Estimated by a model fitted to DFT

Formula; Symmetry; Case; Method; Remark; Result
o-hafnia; Pca2_1, no. 29; Be_Hf–La_Hf complex; ML-estimated HSE06; shallow levels aren't counted; (0/-1) level relative to the valence band maximum 1.02 eV
HfZrO4 (HZO); Pc, no. 7; W_Hf–N_i complex, alloy with ordered site occupancy; ML-estimated HSE06; shallow levels aren't counted; (0/-1) level relative to the valence band maximum 3.92 eV
diamond cubic silicon; -; Cr_i–K_i complex; ML-estimated HSE06; shallow levels aren't counted; (+2/+1) level relative to the valence band maximum 0.69 eV
4H-silicon carbide; P6_3mc, no. 186; Sn_Si–H_i complex; ML-HSE06; shallow levels aren't counted; (+1/-1) level relative to the valence band maximum 1.81 eV
α-quartz silicon dioxide; -; As_O–F_i complex; ML-estimated HSE06; shallow levels aren't counted; (+2/+1) level relative to the valence band maximum 1.11 eV
rhombohedral LAO; -; Ga_Al–Y_La complex; ML-predicted HSE06; shallow levels aren't counted; (+2/+1) level relative to the valence band maximum 0.05 eV
wurtzite zinc(II) oxide; -; Fe_i–Zn_i complex; ML-predicted HSE06; shallow levels aren't counted; (+3/+2) level relative to the valence band maximum 1.45 eV